Estimates from a network trained on simulations for possibly hypothetical materials

formula & symmetry & case & method & result \\
\hline
Co$_{2}$Y$_{3}$Ca$_{2}$ (001) surface & C2/m & - & ML-r²SCAN & vacuum work function 2.8 eV \\
Ir$_{4}$Ag$_{4}$RbFr$_{7}$F$_{24}$ & P$\bar{1}$ & - & ML-r²SCAN & conduction-band effective mass 1.2 m_e \\
RuPb$_{2}$Cl$_{6}$ (0001) surface & R$\bar{3}$ & - & ML-r2SCAN+rVV10 & ionization potential 5.6 eV \\
OsSi (osmium monosilicide) & Pm$\bar{3}$m & (100)-oriented surface & ML-r2SCAN+rVV10 & vacuum work function 4.7 eV \\
orthorhombic Te$_{2}$SO$_{7}$ (010) on orthorhombic BaNb$_{2}$O$_{6}$ (001), lattice match 2 & - & - & ML-r2SCAN+rVV10 with HSE06 band edges & band offset VBM(film) − VBM(substrate) -2.3 eV \\
Cu$_{7}$Y (001) surface & Pmma & - & ML-BEEF-vdW, on RPBE's structures & H adsorption energy (BEEF-vdW) -0.4 eV \\
B$_{16}$H$_{16}$N$_{2}$P$_{2}$ & P$\bar{1}$ & - & ML-r2SCAN+rVV10 & predicted band gap 3.8 eV \\
NiRu$_{3}$Y$_{6}$ & Pmn2$_{1}$ & - & ML-r²SCAN & elastic shear modulus 25 GPa \\